crystal	symmetry	system	theory	surface energy [J/m2]
Li6La2Se3S3	R-3	(0001) surface	ML-r2SCAN+rVV10	0.41